compound  space group  system  theory  remark  result
tetragonal SnMg<sub>2</sub>GeAs<sub>4</sub>  I-4  -  ML-HSE06 with spin-orbit coupling where it matters, over all directions  -  m<sub>e</sub>* 0.128 m₀
1L PdS<sub>2</sub> supported on WSi<sub>2</sub>(110)  -  -  ML-r2SCAN+rVV10  -  work of separation without relaxation 1.85 J m⁻²
amorphous Al37Si24Hf20La19 oxynitride with 50% N  -  -  ML-r2SCAN+rVV10  a learned potential made the glass  Young's modulus 138 GPa
LiBe3Mo3N7  R3c  -  ML-r²SCAN  without LO-TO splitting  highest phonon wavenumber at q = 0 (without LO–TO splitting) 893 1/cm
SiYTiON glass (31.13 at.% Si, 5.62 at.% Y, 0.75 at.% Ti, 43.12 at.% O and 19.37 at.% N)  -  -  ML-r²SCAN  a learned potential made the glass  estimated band gap including tail states 2.92 eV
Ti3Pd5 on GaN(0001)  -  -  ML-r2SCAN with HSE06 band edges  this method failed a lab check  n-type barrier height 0.56 eV
hexagonal Ca<sub>2</sub>CO<sub>4</sub>  P6<sub>3</sub>  native O interstitial  ML-r2SCAN with HSE06 band edges  further charges may be stable  (0/−) defect level above the top of the valence band 2.53 eV
silicon zirconium yttrium oxide glass (Si<sub>0.44</sub>Zr<sub>0.3</sub>Y<sub>0.26</sub>O<sub>1.87</sub>)  -  -  ML-r2SCAN with HSE06's shift  a learned potential made the glass; this method failed a lab check  estimated optical gap E<sub>opt</sub> from Tauc extrapolation 5.67 eV
ZnWO<sub>4</sub>(111) on InS(101)  -  -  ML-r2SCAN+rVV10 with HSE06 band edges  -  ΔE<sub>v</sub> (ZnWO<sub>4</sub> relative to InS) -2.72 eV
triclinic AgCN<sub>4</sub>H<sub>4</sub>  P-1  -  ML-r2SCAN+rVV10  -  ΔE<sub>f</sub> 0.05 eV per atom
orthorhombic Ga<sub>2</sub>Mn<sub>4</sub>Pu<sub>2</sub>O<sub>15</sub>  Pnnm  -  ML-r2SCAN+U  -  estimated VBM–CBM gap 0.79 eV
trigonal Mg<sub>2</sub>CaAs<sub>2</sub>  P-3m1  As monovacancy  ML-r2SCAN with HSE06 band edges  further charges may be stable  (+/0) defect level above the top of the valence band 1.82 eV
orthorhombic SnRhCuS<sub>4</sub>  Imma  -  ML-HSE  -  estimated VBM–CBM gap 1.53 eV
crystalline Mo<sub>3</sub>Cd/a-HfO<sub>2</sub>, interfacial oxygen 7 nm⁻²  -  -  ML-r²SCAN  a learned potential made the glass; this method failed a lab check  metal gate effective work function 4.54 eV
monoclinic yttrium orthosilicate  P2<sub>1</sub>/c  Al atom occupying a Si lattice site  ML-r2SCAN with HSE06 band edges  further charges may be stable  (0/−) defect level above the top of the valence band 1.15 eV
Ba<sub>0.5</sub>Sr<sub>0.5</sub>HfO<sub>3</sub>/Ba<sub>0.5</sub>Pb<sub>0.5</sub>SnO<sub>3</sub> heterojunction (substrate: KTaO<sub>3</sub>(001))  -  -  an ML model of a dielectric-dependent hybrid + spin-orbit coupling  this method failed a lab check  ΔE<sub>v</sub> (Ba<sub>0.5</sub>Sr<sub>0.5</sub>HfO<sub>3</sub> relative to Ba<sub>0.5</sub>Pb<sub>0.5</sub>SnO<sub>3</sub>) -0.49 eV